NiAl (nickel monoaluminide) (Cm), (110) facet; ML-RPBE; E_ads(Cl) from RPBE: -1.1 eV
Ga₂LaRh₂ (001) surface (P4/nmm); ML-RPBE; E_ads(H) from RPBE: -0.4 eV
As₄Co₁₁Os (11̄1) surface (P1); ML-BEEF-vdW, on RPBE's structures; BEEF-vdW hydrogen adsorption energy E_ads: -0.6 eV
IrPd₂Pt (101) surface (P4mm); an ML model of the study of adsorption in HSE06+D4 (starting from r²SCAN's structures); H* adsorption energy ΔE_ads (hybrid DFT, HSE06+D4): -0.8 eV
La₂Se₃ (dilanthanum triselenide) (Fddd), (100) facet; an ML model of the study of adsorption in HSE06+D4 (starting from r²SCAN's structures); energy of adsorption of CO from the D4-corrected HSE06 hybrid functional: -0.5 eV
Ge₆Ni₂Ru (0001) surface (P3̄m1); ML-r2SCAN meta-GGA; oxygen adsorption energy calculated with the r²SCAN functional: 0.9 eV
NiPdRu (101̄0) surface (P6̄2m); ML-RPBE; *CO adsorption energy ΔE from RPBE: -1.6 eV
CeSiTaZn₂ (103) surface (I4mm); ML-RPBE; E_ads(O) from RPBE: -2.2 eV
Li₂PmTl (100) surface (Fm3̄m); ML-r2SCAN meta-GGA; oxygen adsorption energy calculated with the r²SCAN functional: -3.0 eV
SrMg3Zn8Cu4Rh (I4/mmm), (101) surface; ML-RPBE; E_ads(O) from RPBE: -0.9 eV
AuZn₄Zr (112̄1) surface (P6/mmm); ML-r2SCAN meta-GGA; CO adsorption energy using the regularized-restored SCAN (r²SCAN) functional: -1.6 eV
NbSbZn (001) surface (P4/nmm); ML-r2SCAN meta-GGA; CH₃ adsorption energy using the regularized-restored SCAN (r²SCAN) functional: 0.7 eV
BaIn2Te2Se2 (Cccm), (011) surface; an ML model of the study of adsorption in HSE06+D4 (starting from r²SCAN+rVV10's structures); O* adsorption energy ΔE_ads (hybrid DFT, HSE06+D4): 1.4 eV
TaMn3NbB4 (P-1), (001) surface; ML-BEEF-vdW, on RPBE's structures; BEEF-vdW hydrogen adsorption energy E_ads: -0.6 eV
Mo₂TaW₅ (111) surface (Pbam); ML-RPBE; *CH₃ adsorption energy ΔE from RPBE: 0.1 eV
NiMg3 (I4/mmm), (112) surface; ML-RPBE; *CO adsorption energy ΔE from RPBE: -1.5 eV
Pr9Se2As8 (R-3m), (10-14) surface; ML-RPBE; E_ads(H) from RPBE: 0.0 eV
Gd2Hf3Sc4Al6Zn2 (P3m1), (11-20) surface; ML-RPBE; E_ads(H) from RPBE: -1.0 eV
FeNiSi2 (P21), (100) surface; an ML model of the study of adsorption in HSE06+D4 (starting from r²SCAN's structures); energy of adsorption of CO from the D4-corrected HSE06 hybrid functional: -1.8 eV
Nb₂Pd₃Se₈ (110) surface (Pbam); an ML model of the study of adsorption in HSE06+D4 (starting from r²SCAN+rVV10's structures); energy of adsorption of CO from the D4-corrected HSE06 hybrid functional: -0.6 eV
Al2GeSe (I-42d), (110) surface; an ML model of the study of adsorption in HSE06+D4 (starting from r²SCAN's structures); H* adsorption energy ΔE_ads (hybrid DFT, HSE06+D4): -0.1 eV
Ta₅TiZn₂ (310) surface (I4/mcm); an ML model of the study of adsorption in HSE06+D4 (starting from r²SCAN's structures); H* adsorption energy ΔE_ads (hybrid DFT, HSE06+D4): -1.4 eV
Ge₃Hf₃Mn₂ (0001) surface (P6₃/mcm); ML-RPBE; E_ads(H) from RPBE: -1.1 eV
N₂NbTi (110) surface (P4/mmm); ML-RPBE; E_ads(H) from RPBE: 0.1 eV
MoNi₄Ta (113) surface (P4/nmm); ML-r2SCAN meta-GGA; NH₃ adsorption energy using the regularized-restored SCAN (r²SCAN) functional: -1.3 eV
Al₅CaPd₂ (213) surface (I4/mmm); an ML model of the study of adsorption in HSE06+D4 (starting from r²SCAN's structures); O* adsorption energy ΔE_ads (hybrid DFT, HSE06+D4): -2.2 eV
BMoNNb (010) surface (Cmcm); ML-RPBE; *OOH adsorption energy ΔE from RPBE: 2.7 eV
Fe₂GaZn (111) surface (P4/mmm); ML-r2SCAN meta-GGA; oxygen adsorption energy calculated with the r²SCAN functional: -0.5 eV
C₄IrNb₂Ti₃ (011) surface (Amm2); an ML model of the study of adsorption in HSE06+D4 (starting from r²SCAN's structures); energy of adsorption of CO from the D4-corrected HSE06 hybrid functional: -2.6 eV
Al₂Pt₃Si (0001) surface (P3̄m1); an ML model of the study of adsorption in HSE06+D4 (starting from r²SCAN+rVV10's structures); energy of adsorption of CO from the D4-corrected HSE06 hybrid functional: -0.7 eV
Co4Cu3Pt3 (Fdd2), (100) surface; ML-RPBE; *OH adsorption energy ΔE from RPBE: 0.1 eV
Ga2Fe2Co9Pt7 (P-4m2), (001) surface; ML-RPBE; E_ads(S) from RPBE: -1.0 eV